Estimated by a model fitted to DFT

Pm-3m TmAu(100) on Cmce KO(110)
functional: ML-r2SCAN+rVV10
remark: this method failed a lab check: work of separation
ideal work of separation: 2.07 J/m²

P6/mmm ScB2(0001) on Fm-3m GeTe(110)
functional: ML-r2SCAN+rVV10
remark: this method failed a lab check: work of separation
ideal work of separation: 2.32 J/m²

P6/mmm ScB2(11-20) on Cmcm HfGe2(010)
functional: ML-r2SCAN+rVV10
ideal work of separation: 3.11 J/m²

tetragonal TiAl$_3$(101) grown on trigonal Zr$_5$Te$_6$(10-10)
functional: ML-r2SCAN+rVV10
ideal work of separation: 1.88 J/m²